At the ML-r2SCAN meta-GGA level, triclinic Er2(CN2)3 (P1) shows an ε(0) of 10.5.

At the ML-HSE06 hybrid DFT level, monoclinic ordered TiTe1.5Se0.5 (Pm) shows a predicted energy gap of 0.00 eV.

According to ML-r²SCAN+rVV10, amorphous Al53Hf35Ba12 oxide (remark: a learned potential made the glass) has a modulus of elasticity in tension of 119 GPa.

According to ML-r²SCAN on a learned potential's paths, C migration by the vacancy mechanism in Be3Nb12C12N4 (Aem2) (path: the easiest) has a diffusion barrier of 2.88 eV.

At the ML-r²SCAN+U level, LuAlTl3FeO6 (P-1) shows a K0 of 49.4 GPa.

According to ML-r2SCAN meta-GGA, the (100) surface plane of orthorhombic zinc indium tin oxide (ZnIn2SnO6) (Pmmn) has a VBM depth below vacuum of 6.50 eV.

According to ML-r²SCAN with HSE06 band edges, AuCu on a GaN (0001) substrate (remark: this method failed a lab check) has a Schottky barrier height for electrons of 0.97 eV.

According to ML-r2SCAN meta-GGA, Sc5Si3 on an AlAs (001) substrate has an interfacial energy per unit area (γ_int) of -0.02 J m-2.

According to ML-r²SCAN+rVV10, orthorhombic CuCdSi3As5 (Pca21) has a K0 of 78 GPa.

At the ML-r²SCAN+U level, cubic CaFe5O2F14 (F-43m) (remark: without LO-TO splitting) shows a highest Γ-point phonon frequency of 732 1/cm.

According to ML-r2SCAN meta-GGA, monoclinic LaGeP3 (P21/c) has an ε(0) of 18.4.

According to ML-HSE06 + SOC, In0.375Al0.625P0.9375Sb0.0625/In0.1875Al0.3125Ga0.5Sb (substrate: GaSb(001)) (remark: this method failed a lab check) has a valence band offset of In0.375Al0.625P0.9375Sb0.0625 with respect to In0.1875Al0.3125Ga0.5Sb of -0.70 eV.